Properties predicted by machine learning for known or invented materials (not first-principles results).

HfO$_2$–V$_3$Ir interface, with 2 interfacial O atoms per nm²
functional: ML-DFT (r2SCAN)
remark: a learned potential made the glass
rigid work of separation: 3.51 J m⁻²

interface of InAs with GaAs$_{0.625}$Sb$_{0.375}$, strained to AlSb (001)
functional: ML-HSE06+SOC
remark: this method failed a lab check
valence band offset E$_v$(InAs) − E$_v$(GaAs$_{0.625}$Sb$_{0.375}$): -0.45 eV

monolayer HfSe2 on IrTe2
functional: ML-r2SCAN+rVV10
unrelaxed W$_{sep}$: 0.28 J m⁻²

Ba$_3$BiO$_6$(010) surface (space group P2$_1$/c)
functional: ML-RPBE
DFT (RPBE) adsorption energy for N*: 1.10 eV

PdBi$_2$/1L BiOBr
functional: ML-r2SCAN+rVV10 with HSE06 band edges
remark: this method failed a lab check
electron injection barrier: -0.44 eV

BeNiGa2 (space group P21/m), (101) surface
functional: an ML model of the study of adsorption in HSE06+D4 (starting from r2SCAN's structures)
HSE06-D4 adsorption energy of CH$_3$: 0.30 eV

NbNi3 on InAs(110)
functional: ML-DFT (r2SCAN)
interfacial energy: 0.92 J m⁻²

La2Ir4GaGe3 (space group R3)
functional: ML-DFT (r2SCAN)
incompressibility: 155 GPa

Mg3CrCo2Ir2O4 (space group P-6m2), (10-11) surface
functional: ML-DFT (r2SCAN)
electron work function: 3.91 eV

Hf2SnC (space group P63/mmc), (0001) surface
functional: an ML model of the study of adsorption in HSE06+D4 (starting from r2SCAN's structures)
energy change on oxygen adsorption using the HSE06 hybrid functional with Grimme's D4 dispersion: -3.62 eV

interface of β-Al$_{1.25}$In$_{0.5}$Ga$_{0.25}$O$_3$ with β-Ga$_2$O$_3$, strained to β-In$_{0.5}$Ga$_{1.5}$O$_3$ (010)
functional: an ML model of a dielectric-dependent hybrid+SOC
remark: this method failed a lab check
valence band offset E$_v$(β-Al$_{1.25}$In$_{0.5}$Ga$_{0.25}$O$_3$) − E$_v$(β-Ga$_2$O$_3$): -0.20 eV

amorphous Zn–Sr–Y–O (36.6 at.% Zn, 7.3 at.% Sr, 4.9 at.% Y and 51.2 at.% O)
functional: ML-r2SCAN+rVV10
remark: a learned potential made the glass
formation energy E$_f$: -2.02 eV per atom

HfTiO$_4$ (space group I4$_1$md), for T = 300 K
functional: ML-DFT (r2SCAN)
lattice thermal conductivity κ$_{pure}$ of isotopically pure material: 3.9 W/mK

K2Lu2Sb2O7 (space group P-3m1)
functional: ML-DFT (r2SCAN)
average electron effective mass: 0.77 m0

V3Pd on BAs(001)
functional: ML-DFT (r2SCAN)
interfacial energy: 0.94 J m⁻²

rock-salt HoAs(100)/orthorhombic K$_2$S$_3$(010)
functional: ML-r2SCAN+rVV10
remark: this method failed a lab check
separation work: 0.63 J m⁻²